Machine-learning estimates, not calculations

According to estimated HSE06, the I_Ge-P_Ge pair in germanium has an energy released by the reaction I_Ge(+1) + P_Ge(+1) + e⁻ → I_Ge–P_Ge(+1) of 0.74 eV.
According to surrogate HSE06, a single Si atom replacing Hf paired with P at a site normally held by O at nearest-neighbour distance in monoclinic HfO2 (P21/c) has a binding energy of the pair in charge state -1 of 1.79 eV.
At the surrogate HSE06 level, the C-on-O substitution in the first coordination shell of one P atom in place of a host Si atom in HfSiO4 (I41/amd) shows a pair binding energy (C_O(+2) + P_Si(+1) → C_O–P_Si(+3)) of 0.15 eV.
At the estimated r2SCAN level, the -2 state of C in interstitial configuration in Y3Al5O12 (Ia-3d) (garnet) shows a migration barrier of 1.3 eV.
According to surrogate HSE06, the S_Si-Co_i complex in 4H-SiC has a defect-pair binding energy for S_Si(+1) + Co_i(+1) → S_Si–Co_i(+2) of 0.01 eV.
At the ML-estimated HSE06 level, Hf on Ga's site next to interstitial Ga in wurtzite GaN (remark: shallow levels aren't counted) shows a CBM-referenced depth of ε(+2/0) of 0.37 eV.
At the ML-predicted r2SCAN level, the 0 state of Fe_i in HfZrO4 (Pc) (ordered ferroelectric) shows a migration barrier of 1.46 eV.
According to ML-predicted HSE06, the Fe_i-N_i pair in α-Al2O3 has a binding energy of the complex formed via Fe_i(+1) + N_i(-1) → Fe_i–N_i(0) of 1.3 eV.
According to estimated HSE06, zinc substituting for gallium next to an iron interstitial in zinc-blende GaAs has an energy gain upon Zn_Ga(-1) + Fe_i(+1) + h⁺ → Zn_Ga–Fe_i(+1) of 0.5 eV.
At the ML-predicted HSE06 level, Zr on the B sublattice directly beside interstitial H in c-BN shows a binding energy (positive if they attract) (Fermi level at mid-gap) of 0.41 eV.
At the estimated HSE06 level, the Zn-on-Ti substitution and substitutional Na on the Ti site side by side in anatase TiO2 (remark: shallow levels aren't counted) shows a -2/-3 thermodynamic level (from VBM) of 1.44 eV.
According to ML-estimated HSE06, a complex of substitutional Mo on the In sublattice and a Be interstitial in bixbyite In2O3 has a binding energy evaluated at the host's own trapped hole's level of -1.96 eV.